Estimates, from a fitted model

# ML-estimated tensile modulus [GPa]; ML-estimated thermal conductivity [W/m·K]; ML-estimated Debye θ [kelvin]; ML-estimated enthalpy of formation from the elements [eV/atom]; ML-estimated compression modulus [GPa]
Au14 B5 Cu2 H14: 44, 9, 164, 0.14, 65
Mn$_{0.88}$Ga$_{0.12}$: 180, 9, 422, -0.11, 110
Mn1 N2: 140, 15, 490, 0.06, 104
Fe1 Ga5 S1: 120, 2.3, 319, -0.31, 81
Ta0.11V0.89C: 470, 26, 865, -0.57, 292
Ba3EuNb3O12: 150, 1.6, 393, -3.3, 119
Zr$_{0.3}$Nb$_{0.7}$C: 470, 34, 760, -0.8, 270
Ru2 Ti3: 230, 41, 436, -0.59, 198
AgFe [Pm-3m]: 110, 52, 274, 0.26, 112
La$_{4}$Mn$_{2}$In$_{0.8836}$Cd$_{0.0564}$Ge$_{4}$: 100, 1.2, 250, -0.74, 70
Ir0.9409Ti0.0291Se2: 110, 5.1, 235, -0.41, 113
Al12 Co4 Ge6 Mg5 Y5: 150, 13, 441, -0.56, 89
Si$_{0.92}$Pb$_{0.08}$C$_{1.017}$B$_{0.015}$: 370, 59, 886, -0.20, 198
Al2 O7 Sr1 Tm2: 270, 3.5, 582, -3.7, 184
Hf3 S12 Y4: 100, 1.3, 306, -2.1, 81
Co$_{0.87}$Fe$_{0.13}$: 210, 120, 443, -0.03, 177